Estimates, from a fitted model

For each compound: ML-estimated band gap [electronvolts]; ML-estimated average volume per atom [Å³]; ML-estimated bulk modulus [GPa]; ML-estimated melting point [K]
Sr₀.₁Cd₀.₉O = 2.65, 13.78, 130, 1583
La3In0.98Cr0.02Ge0.5S7 = 2.39, 24.2, 59, 1575
orthorhombic K₂CeBr₅ (Pnma) = 3.50, 34.1, 18, 879
Tl₂.₈₂P₀.₁₈ZrS₄ = 1.96, 26.3, 26, 1001
SrZnAs₂O₇ = 4.52, 13.35, 71, 1322
AgPtPS2 (Cmc21) = 1.41, 18.87, 75, 1066
Ba₄Sb₃ClO₈ = 3.20, 20.9, 42, 1412
calcium erbium sulfide (CaEr₂S₄) = 2.92, 23.3, 71, 1932